Note: every value here is a machine-learned estimate of the named method's result; none was calculated or measured. Some random noise has been added.

As for the Mo_i defect located at the SiGe(001)/WSi2 boundary (remark: an idealized interface), the segregation energy (dopant energy at the best interface site minus that inside the semiconductor) with surrogate r2SCAN comes out at about -2.2 eV.
When an interface between Mg and Si(001) containing Li at an interstitial site (remark: an idealized interface) is treated with surrogate r2SCAN, the segregation energy (dopant energy at the best interface site minus that inside the semiconductor) is about -0.3 eV.
When interstitial Nb at the interface between amorphous Hf0.6Mg0.4O1.6 and Si(001) (remark: an idealized interface; a learned potential made the glass) is treated with surrogate r2SCAN, the interfacial segregation energy (energy at the preferred interface site, taking the semiconductor interior as zero) is -0.1 eV.
Q: What is the surrogate r2SCAN best-site segregation energy for Bi on the Ge sublattice at the interface that Ge(110) forms with TaSi2 (remark: an idealized interface)? A: -1.4 eV.
If surrogate r2SCAN is used for the B interstitial at the interface between VGe2 and Si(111) (remark: an idealized interface), the resulting solute segregation energy (energy with the dopant at its preferred interface site less that with it in the semiconductor) is -3.7 eV.
For one Sn atom in place of a host Si atom where La5Si3 meets Si(001) (remark: an idealized interface), we find the surrogate r2SCAN bulk-to-interface segregation energy to be -0.51 eV.
System: a single Mg atom replacing Si at the Si(110) face beneath a layer of BaGe6 (remark: an idealized interface); functional: surrogate r2SCAN; interface segregation energy: -2.6 eV.
The interface segregation energy (lowest-energy interface site minus semiconductor bulk site) that surrogate r2SCAN assigns to an interstitial Li atom at the plane of contact between Ni2B and Ge(001) (remark: an idealized interface) is -0.81 eV.
Result for one Se atom in place of a host Si atom placed at the ReSi-on-Si(111) interface (remark: an idealized interface), surrogate r2SCAN level, solute segregation energy (energy with the dopant at its preferred interface site less that with it in the semiconductor): about -1.4 eV.
Result for PdSi on Si(110) with substitutional Ge at the interface (remark: an idealized interface), surrogate r2SCAN level, segregation energy per atom (most stable interface position minus a position inside the semiconductor): 0.1 eV.
The surrogate r2SCAN minimum segregation energy (interface minus semiconductor interior, at the most favourable site) for the O interstitial at the junction of Y5Ge3 (Mn5Si3 type) and Si(001) (remark: an idealized interface) is about -3.55 eV.
At the surrogate r2SCAN level, the energy of segregation (dopant at the optimal interface site minus dopant in the semiconductor) for a single Pd interstitial at the interface between amorphous Y2Zr2O7 and Si3Ge(001) (remark: an idealized interface; a learned potential made the glass) is -0.3 eV.
[surrogate r2SCAN] The energy of segregation (dopant at the optimal interface site minus dopant in the semiconductor) for substitutional Al at an interface site in the Ti3Rh5/Si(110) stack (remark: an idealized interface) is about -1.4 eV.
The short answer is that the surrogate r2SCAN interface segregation energy for the In-on-Si substitution at the amorphous Sc0.6La0.4O1.5/Si(001) interface (remark: an idealized interface; a learned potential made the glass) is about 0.1 eV.
